A fitted model's guesses for materials that may not exist (not first-principles results).

ML-RPBE predicts that the (0001) V₂Co₃Si surface (P6₃/mmc) has a nitrogen adsorption energy calculated with the RPBE functional of -1.2 eV.
an ML model of the study of adsorption in HSE06 (starting from r2SCAN's structures) gives the (101) Ba₃Bi₂O₆ surface (I4/mmm) an adsorption energy E_ads of CH₃ calculated with the HSE06 hybrid functional of 1.1 eV.
an ML model of the study of adsorption in HSE06+D4 (starting from r2SCAN's structures) predicts that the (101) Fe₄Pd₄B surface (I4/mmm) has a hydrogen adsorption energy E_ads at the HSE06-D4 level of -0.7 eV.
ML-DFT-r2SCAN gives the (001) Mn₃Sc₄Ge surface (P4/mmm) a r²SCAN adsorption energy of H₂O of -0.9 eV.
an ML model of the study of adsorption in HSE06+D4 (starting from r2SCAN+rVV10's structures) gives the (100) K₂MgSiS₄ surface (Fddd) a CO adsorption energy (HSE06+D4) of -0.2 eV.
ML-DFT-r2SCAN predicts that the (100) InO surface (Fm3̄m) has an E_ads(H) from r2SCAN of -0.2 eV.
ML-DFT-r2SCAN predicts that the (110) Zn₄TeO₇ surface (F4̄3m) has an E_ads(O) from r2SCAN of 3.4 eV.
ML-DFT-r2SCAN predicts that the (001) TiNbMnRu surface (P4mm) has an E_ads(O) from r2SCAN of -2.8 eV.